Estimates for ideal, clean interfaces

Q: What does ML-r2SCAN+rVV10 give for an orthorhombic WTe2(001)/face-centered cubic Ag(110) junction?
A: The work of separation per unit area is 0.9 J/m².

Q: What does ML-r2SCAN+rVV10 give for a hexagonal Sc5Ge3(0001)/rhombohedral KYS2(0001) junction (remark: this method failed a lab check: work of separation)?
A: The work of separation per unit area is 0.9 J/m².

Q: What does ML-r2SCAN+rVV10 give for a L21 Co2MnGe(110)/body-centered cubic Nb(111) junction?
A: The work of separation per unit area is 4.2 J/m².

Task: estimate the ML-r2SCAN+rVV10 result for a hexagonal Pt2Ge(11-21)/cubic ScAl3(111) junction.
Answer: work of separation per unit area 3.4 J/m²

Task: estimate the ML-r2SCAN+rVV10 result for a tetragonal NbPd3(112)/bct In(001) junction.
Answer: work of separation per unit area 2.5 J/m²

Q: What does ML-r2SCAN+rVV10 give for a bct Pa(110)/hexagonal Hf2S(0001) junction?
A: The work of separation per unit area is 3.4 J/m².

Task: estimate the ML-r2SCAN+rVV10 result for an orthorhombic Cu3Ge(100)/orthorhombic MgSiN2(100) junction (remark: this method failed a lab check: work of separation).
Answer: work of separation per unit area 1.5 J/m²

Q: What does ML-r2SCAN+rVV10 give for Cmcm ZrTe5(010) on Fdd2 Y3Ge5(010)?
A: The work of separation per unit area is 0.7 J/m².